compound; symmetry; functional; predicted energy gap [eV]
Tl2Si2GeBi2Pd; F222; ML-r2SCAN+rVV10; 0.00
HfSe3; C2/m; ML-r2SCAN+rVV10; 0.45